Estimates, from a fitted model

Table. ML-estimated band gap [eV].
Ca0.9La0.1SnO3 is 4.65
Ba3Li4Ag6Ge4S16 is 2.50
Ga₀.₉₈CuSn₀.₀₂S₂ is 2.41
SrZr₀.₉Ti₀.₁TeO₆ is 3.70
VCu₃Se₂S₂ is 1.24
ZnHg₀.₉₅Cd₀.₀₅AsHO₅ is 3.18
Si₂MnS₂N₂ is 3.61
CsMg0.99K0.01Cl3 is 8.58